Surrogate-model predictions

With ML-hybrid DFT (HSE06), we obtain for the $\mathrm{Li_{Ga}}$–$\mathrm{Mn_{i}}$ pair in CuAu-type InGaAs$_{2}$ (ordered alloy structure) a complex binding energy (($\mathrm{Li_{Ga}}$–$\mathrm{Mn_{i}}$)[0] formed from $\mathrm{Li_{Ga}}$[2-] + $\mathrm{Mn_{i}}$[2+], positive = bound) of 1.74 eV.

Calculations on the $\mathrm{Li_{Zr}}$–$\mathrm{Sb_{Zr}}$ pair in m-ZrO$_{2}$ with surrogate hybrid DFT (HSE06) yield a complex binding energy (Fermi level at the host's own trapped hole's level, positive = bound) of -0.22 eV.

Calculations on the $\mathrm{Ga_{O}}$–$\mathrm{Ti_{Ga}}$ pair in Ga1 In1 O4 Zn1 in P2/m (ordered alloy structure) with ML-hybrid DFT (HSE06) yield a complex binding energy (($\mathrm{Ga_{O}}$–$\mathrm{Ti_{Ga}}$)[2+] formed from $\mathrm{Ga_{O}}$[+] + $\mathrm{Ti_{Ga}}$[+], positive = bound) of -0.08 eV.

Calculations on the $\mathrm{Hf_{Al}}$–$\mathrm{Ni_{i}}$ pair in theta-Al$_{2}$O$_{3}$ in C2/m with ML-predicted hybrid DFT (HSE06) yield a complex binding energy (neutral pair from neutral constituents, positive = bound) of 0.75 eV.

With surrogate hybrid DFT (HSE06), we obtain for the $\mathrm{Ge_{In}}$–$\mathrm{N_{i}}$ pair in bixbyite In$_{2}$O$_{3}$ in Ia$\bar{3}$ a complex binding energy (($\mathrm{Ge_{In}}$–$\mathrm{N_{i}}$)[2+] formed from $\mathrm{Ge_{In}}$[+] + $\mathrm{N_{i}}$[+], positive = bound) of 0.16 eV.

Calculations on the $\mathrm{B_{Ge}}$–$\mathrm{Na_{i}}$ pair in diamond-cubic Ge with estimated hybrid DFT (HSE06) yield a complex binding energy (neutral pair from neutral constituents, positive = bound) of 1.01 eV.

With ML-predicted hybrid DFT (HSE06), we obtain for Mo on Ga's site next to Re on Ga's site in zinc-blende GaAs in F-43m a complex binding energy (Fermi level in the middle of the gap, positive = bound) of 0.27 eV.

Calculations on the complex formed by a F interstitial defect and a vanadium interstitial defect in monoclinic Ga$_{2}$O$_{3}$ with ML-estimated hybrid DFT (HSE06) yield a complex binding energy (neutral pair from neutral constituents, positive = bound) of 3.4 eV.